Estimates, from a fitted model

For each compound: ML-estimated atomic volume [Å³]; ML-estimated highest phonon frequency [cm-1]
Sb7Mo6 20, 267
AlTbCs2Si4O12 15.7, 1111
K2Mo2P2S11 25, 630
CoAs6C4S5 (P21/c) 23, 1179
HfCa4N4 (P-1) 16.7, 668
GaZnBaCl7 27, 386
KH3C3ClN3O3 12.4, 3234
LiAsBi2O6 13.9, 842
InGdB 19.2, 539
AgSe4N4Cl3 23, 1153
H6Si3O2 13.1, 2630
RuCe3Br3 30, 219
AgH6C6BrO4 11.3, 3302
Mg2CsAs2HO8 14.1, 1538
TiNb3.96Ta0.04 17.9, 228
AlCaAs 24, 356
Hf6Al2S (P-62m) 19.6, 409
As3Si4 21, 473
Hf2Ni21O6 (Fm-3m) 10.8, 474
TiPdP 14.2, 402
Ba2H8IrO8 10.6, 3320
Tm5Si2As2 23, 315
Sm2BaSe4 29, 197
Tl4GeTe4 33, 191
O2Pt0.05Pd0.95 10.7, 654
NNiO6Sb6W10Zr2 16.9, 651
InH9N3F3 9.2, 2987
IrHf3 19.9, 198
CoCdP2O7 11.5, 1197
Ir2Rb 21, 226
CrTlO2 13.3, 564
Sn2PIO4 19.5, 1016